Surrogate-model predictions

| Formula | Space group | System | Method | Remark | Result |
|---|---|---|---|---|---|
| tetragonal SrTiO3 | - | Ni interstitial in the +2 charge state | surrogate r2SCAN | - | migration barrier 2.03 eV |
| bixbyite Sc2O3 | - | Al_Sc substitution paired with a Ga_O substitution | estimated HSE06 | - | Fermi-level-dependent binding energy at the conduction band's bottom 1.02 eV |
| AlN | P63mc | Bi in interstitial configuration in charge state +1, wurtzite | ML-estimated r2SCAN | - | energy barrier for diffusion (excluding formation) 1.38 eV |
| C | Fd-3m | Cl substituting for C next to one O atom in place of a host C atom | ML-predicted HSE06 | shallow levels aren't counted | energy of the +2/+1 transition above the valence band top 0.96 eV |
| CdTe | F-43m | interstitial Si diffusion, zinc-blende, charge +4 | ML-predicted HSE06 | - | migration barrier 1.35 eV |
| monoclinic HfO2 | - | complex of fluorine at an oxygen site and substitutional tellurium on the oxygen sublattice | ML-predicted HSE06 | - | binding energy (positive if they attract) (Fermi level at mid-gap) 0.46 eV |
| rutile SnO2 | - | complex of the Ca_Sn substitutional defect and the Mg_Sn substitutional defect at nearest-neighbour separation | ML-estimated HSE06 | - | pair binding energy (Ca_Sn(-1) + Mg_Sn(0) → Ca_Sn–Mg_Sn(-1)) 1.52 eV |
| low quartz (SiO2) | - | nearest-neighbour configuration of the Zn-on-Si substitution and C at a site normally held by O | ML-estimated HSE06 | shallow levels aren't counted | distance of the 0/-1 level below the conduction band 3.46 eV |
| monoclinic ZrO2 | - | Na on the Zr sublattice with Ga occupying one Zr site as its nearest neighbour | surrogate HSE06 | - | energy released by the reaction Ga_Zr(-1) + Na_Zr(-3) → Ga_Zr–Na_Zr(-4) -0.18 eV |
| 2H-WSe2 | - | nearest-neighbor pair of a Ni atom at an interstitial site and Na in place of one W atom | ML-HSE06 | - | binding energy when E_F lies at mid-gap 1.47 eV |
| 4H-SiC | - | interstitial Mn next to interstitial O | surrogate HSE06 | - | association energy for Mn_i(0) + O_i(0) → Mn_i–O_i(0) 1.44 eV |
| cubic GaAs | - | Sr_Ga-Zn_Ga complex | ML-HSE06 | shallow levels aren't counted | transition level above valence band (-1/-2) 0.49 eV |